Estimates from a network trained on simulations for real and hypothetical materials (not calculations)

ML-r²SCAN+U run on Ce(HGeO2)3 [Cmm2, No. 35] finished: zero-point vibrational energy (ZPVE) = 110 meV per atom
ML-r²SCAN+rVV10 run on BaCuInSe3 [P2_1/m, No. 11] finished: zero-point vibrational energy (ZPVE) = 21.9 meV per atom
ML-r²SCAN run on MnW3O12 [R3c, No. 161] finished: zero-point vibrational energy (ZPVE) = 73.9 meV per atom
ML-r²SCAN run on Ba3NbAlV6O23 [C2/c] finished: zero-point vibrational energy (ZPVE) = 71.1 meV per atom
ML-r²SCAN run on CuTlSe2 [I-42d, No. 122] finished: zero-point vibrational energy (ZPVE) = 22.8 meV per atom
ML-r²SCAN run on Ra4OF6 [P4_2/nmc, No. 137] finished: zero-point vibrational energy (ZPVE) = 30.8 meV per atom
ML-r²SCAN run on Ba2SrSO6 [C2/m] finished: zero-point vibrational energy (ZPVE) = 65.5 meV per atom
ML-r²SCAN run on MgCN2 [I-42d, No. 122] finished: zero-point vibrational energy (ZPVE) = 111 meV per atom
ML-r²SCAN run on Sr3GaN3 [P-3m1] finished: zero-point vibrational energy (ZPVE) = 47.0 meV per atom
ML-r²SCAN+rVV10 run on HgMgTe2 [Pmn2_1, No. 31] finished: zero-point vibrational energy (ZPVE) = 22.4 meV per atom
ML-r²SCAN run on ZnRu3O12 [R3c] finished: zero-point vibrational energy (ZPVE) = 66.2 meV per atom
ML-r²SCAN+U run on Ni2TeSO8 [P2_12_12, No. 18] finished: zero-point vibrational energy (ZPVE) = 82 meV per atom
ML-r²SCAN+U run on Pb7Mo7O30 [R-3, No. 148] finished: zero-point vibrational energy (ZPVE) = 62.3 meV per atom
ML-r²SCAN run on ZnGa2SnO6 [R3, No. 146] finished: zero-point vibrational energy (ZPVE) = 68.1 meV per atom
ML-r²SCAN run on Zn7CdAs16 [C2, No. 5] finished: zero-point vibrational energy (ZPVE) = 30.0 meV per atom
ML-r²SCAN run on Ru3Al7 [Im-3m, No. 229] finished: zero-point vibrational energy (ZPVE) = 44.3 meV per atom
ML-r²SCAN+U run on CoSnF7 [P2_1, No. 4] finished: zero-point vibrational energy (ZPVE) = 54.8 meV per atom
ML-r²SCAN+rVV10 run on CaSrAg2P2 [P-3m1, No. 164] finished: zero-point vibrational energy (ZPVE) = 28.3 meV per atom
ML-r²SCAN run on CoFe7O12 [P-1, No. 2] finished: zero-point vibrational energy (ZPVE) = 69.3 meV per atom
ML-r²SCAN run on MgCr2B2Se4O3 [Immm] finished: zero-point vibrational energy (ZPVE) = 66.1 meV per atom
ML-r²SCAN+rVV10 run on CaZnIn2SiAs6 [C2/c, No. 15] finished: zero-point vibrational energy (ZPVE) = 30.7 meV per atom
ML-r²SCAN run on BaNbIrO6 [P312] finished: zero-point vibrational energy (ZPVE) = 62.2 meV per atom
ML-r²SCAN+rVV10 run on BiPSe3 [Pnma, No. 62] finished: zero-point vibrational energy (ZPVE) = 25.3 meV per atom
ML-r²SCAN run on Hf8In4N5 [P-3m1, No. 164] finished: zero-point vibrational energy (ZPVE) = 44.0 meV per atom
ML-r²SCAN+rVV10 run on MgCdS2 [I-42d] finished: zero-point vibrational energy (ZPVE) = 39.7 meV per atom
ML-r²SCAN run on BaCdF2 [R-3m, No. 166] finished: zero-point vibrational energy (ZPVE) = 25.7 meV per atom
ML-r²SCAN+rVV10 run on Ba3SiTe5 [Pnma] finished: zero-point vibrational energy (ZPVE) = 20.3 meV per atom
ML-r²SCAN run on RuZr2O7F [Cmmm] finished: zero-point vibrational energy (ZPVE) = 67.8 meV per atom
ML-r²SCAN run on C5H4CdN2O5 [P2_1/c, No. 14] finished: zero-point vibrational energy (ZPVE) = 170 meV per atom
ML-r²SCAN run on RbNbO3 [P2_1/c, No. 14] finished: zero-point vibrational energy (ZPVE) = 60.0 meV per atom
ML-r²SCAN run on BaZr2F10 [C2/c, No. 15] finished: zero-point vibrational energy (ZPVE) = 49.7 meV per atom
ML-r²SCAN run on ZnAl [P4/mmm] finished: zero-point vibrational energy (ZPVE) = 31.5 meV per atom